Estimates from a network trained on simulations for known or invented materials (not simulated directly):

## rhombohedral Ge1 Mg18 S13 Se6 [#146]
ML-r²SCAN+rVV10 results
bulk modulus: 71 GPa

## CsYPb4S10 [Cm]
ML-r²SCAN+rVV10 results
bulk modulus: 29.9 GPa